{"formula": "Sr3Mg9Zn2", "sg": "Immm", "case": "(121) surface", "xc": "ML-BEEF-vdW, on RPBE's structures", "ΔE_ads of O* (DFT, BEEF-vdW) [eV]": -2.4}